Machine-learning estimates for known or invented materials:

According to an ML model of a dielectric-dependent hybrid + spin-orbit coupling, the La₀.₅Bi₀.₅Ga₀.₇₅In₀.₂₅O₃/LaGaO₃ heterojunction, coherently strained to (001)-oriented NdScO₃ (remark: this method failed a lab check) has a ΔEv (La₀.₅Bi₀.₅Ga₀.₇₅In₀.₂₅O₃ relative to LaGaO₃) of 0.62 eV.

According to ML-r²SCAN+U+rVV10, Ga₂Sr₁₂Te₆H₂O₂₅ [Cmc2₁] has a bulk modulus of 58 GPa.

According to ML-hybrid DFT (HSE06), a PbIn₄CaSe₈(010) slab [Cm] (from the bulk band edges) has an ionization potential (IP) of 6.11 eV.

At the ML-DFT (r2SCAN) level, a Rb₂Cs₂P₂O₇(001) slab [C2/m] shows a surface energy of 0.23 J m⁻².

According to ML-DFT (r2SCAN), SiO₂/HfO₂ (amorphous, dipole layer: B oxide, cation dose: 3.6×10¹⁴/cm²) (remark: a learned potential made the glass; this method failed a lab check; the HfO2 is largely crystalline) has a ΔVt of -0.140 V.

At the ML-DFT (r2SCAN) level, Pd6Si5 [Immm] shows a bulk modulus of 165 GPa.

At the ML-DFT (r2SCAN) level, glassy 43.6Al₂O₃-27.4Ta₂O₅-29.1HfO₂ (mol%) (remark: a learned potential made the glass) shows a static k value of 13.2.

According to ML-r²SCAN+rVV10, AlKTe₂ [P-1] (remark: without LO-TO splitting) has a top zone-centre optical mode of 374 cm^-1.

At the ML-r²SCAN+rVV10 level, glassy Ge₃₇Te₄₉Se₁₄ (remark: a learned potential made the glass) shows a modulus of elasticity of 22.6 GPa.

According to ML-hybrid DFT (HSE06), LiNiBO3 [P-6] has an electronic contribution to the dielectric constant of 3.12.

According to ML-DFT (r2SCAN), SrLa4Ga6O16 [Pm] has a bulk modulus of 176 GPa.

At the ML-r²SCAN with HSE06's shift level, amorphous Hf55Fe22Si18La5 oxide (remark: a learned potential made the glass; this method failed a lab check) shows a predicted Tauc-plot optical bandgap of 4.57 eV.

According to ML-r²SCAN+rVV10, the Ga–Ge exchange defect in GaGe₂Sb [I-42d] (charge: 0) has an antisite pair formation energy (nearby sites) of 0.20 eV.

At the ML-r²SCAN on a learned potential's paths level, Al hopping between interstitial positions in AlV [P4/mmm] (path: the easiest) shows an activation energy for migration of 0.24 eV.

At the ML-DFT (r2SCAN) level, Ga₂Pt₃Pd₂ [Ibam] shows a plasma energy of 4.41 eV.

At the ML-r²SCAN+rVV10 level, a film of hexagonal Sr (10-10) on tetragonal Cu₂ZnSiTe₄ (110) (remark: this method failed a lab check) shows an interface separation energy of 1.84 J m⁻².

According to ML-hybrid DFT (HSE06), amorphous As14Ge18Si19Se22S27 (remark: a learned potential made the glass) has a predicted E_gap (excl. tail states) of 2.31 eV.

According to ML-r²SCAN+U, MoCr₃O₆ [R3] has a predicted energy gap of 2.48 eV.

At the ML-r²SCANh level, RhInRb₂O₄ [P-3m1] shows a predicted energy gap of 2.78 eV.

At the ML-DFT (r2SCAN) level, glassy 34.2Ta₂O₅-65.8GeO₂ (mol%) (remark: a learned potential made the glass) shows a static k value of 11.4.

At the ML-hybrid DFT (HSE06) level, In₂Al₆Te₃O₉ [P-3m1] shows an electronic contribution to the dielectric constant of 4.65.

At the ML-r²SCAN with hybrid band edges level, amorphous Nd2O3 on monolayer MoSe2 (remark: a learned potential made the glass; this method failed a lab check; 4f levels left out) shows a CBO (Nd₂O₃ relative to MoSe₂) of 3.04 eV.

According to ML-DFT (r2SCAN), amorphous Mg93Ta7 oxynitride with 12% N (remark: a learned potential made the glass) has a per-atom formation energy of -2.50 eV/atom.

At the ML-r²SCAN+rVV10 level, a film of rhombohedral Al₂O₃ (0001) on antifluorite Na₂O (111) (remark: this method failed a lab check) shows an interface separation energy of 2.08 J m⁻².

At the ML-r²SCAN+rVV10 level, Cd₃AgCl₈ [C2/m] shows an electron effective mass m* of 7.4 mₑ.

At the ML-r²SCAN with HSE06 band edges level, the O_Cs defect in SrCs₂P₂O₇ [C2/c] (remark: further charges may be stable) shows a (+1/0) CTL above the VBM of 1.07 eV.

According to ML-HSE06 + spin-orbit coupling, the AlAs₀.₃₇₅Sb₀.₆₂₅/Ge heterojunction, coherently strained to (001)-oriented GaSb (remark: this method failed a lab check) has a ΔEv (AlAs₀.₃₇₅Sb₀.₆₂₅ relative to Ge) of -0.76 eV.

At the ML-DFT (r2SCAN) level, InYAu₂ [Fm-3m] shows a mean linear CTE at 300 K of 18.8 10⁻⁶/K.

At the ML-DFT (r2SCAN) level, amorphous SiO2/HfO2 with an oxide layer of 75% Ge and 25% Tc (remark: a learned potential made the glass; this method failed a lab check; the HfO2 is largely crystalline) shows a ΔVt of -0.177 V.

According to ML-DFT (r2SCAN), an In₃Pd₉Mn₄(112) slab [I4/mmm] has a work function Φ of 4.33 eV.

According to ML-DFT (r2SCAN), Au₆Cu₅Al₉Ca₁₀ [Fmmm] has a predicted energy gap of 0.00 eV.

According to ML-DFT (r2SCAN), a Re₃Co gate on SiO₂ (remark: a learned potential made the glass; this method failed a lab check) has a WF_eff of 4.35 eV.